A machine-learned model estimated all of the following values to approximate the stated functional; they are not calculations or measurements. Some random noise has been added.

For the relaxed work of separation of the interface between TiN(001) and NiGe(111) containing 1.1e15 C atoms per square centimetre (remark: not checked against measurements), estimated r2SCAN meta-GGA yields 0.42 J m⁻².
Result for the Zn–C complex (Zn_{i}–C_{i}) in germanium, estimated HSE06 hybrid DFT level, binding energy (positive if they attract) (between neutral defects): about 1.60 eV.
The estimated r2SCAN+rVV10 result for the separation energy per unit area (after relaxation, impurity kept on the side that minimizes the energy) of the Pt(001)/La2SiO5(100) interface with 1.3e15 Si atoms per square centimetre (remark: this method failed a lab check: a work of adhesion's change between two substrates) is 1.3 J m⁻².
The short answer is that the estimated HSE06 hybrid DFT binding energy (isolated defects minus complex) for neutral pair from neutral constituents for the Mg–Nb complex (Mg_Ge–Nb_Ge) in rutile GeO2 (#136) is 3.6 eV.
With estimated r2SCAN meta-GGA, the interfacial segregation energy (energy at the preferred interface site, taking the semiconductor interior as zero) for the Pt interstitial located at the Si(110)/YIn3 boundary (remark: an idealized interface) is -2.8 eV.
Note that the estimated r2SCAN+rVV10 work of separation (relaxed separated slabs minus the joined interface, per unit area, with the impurity on its preferred side) for TiN(001) bonded to Mo5Si3(101) with Cl impurities at 1.3e15 cm⁻² in between (remark: this method has passed no lab check, and failed one on pairs that react) is 2.69 J m⁻².
For one Al atom in an interstitial position at the Si(100) face beneath a layer of Gd (hcp) (remark: an idealized interface), the bulk-to-interface segregation energy expected from estimated r2SCAN meta-GGA is -4.14 eV.
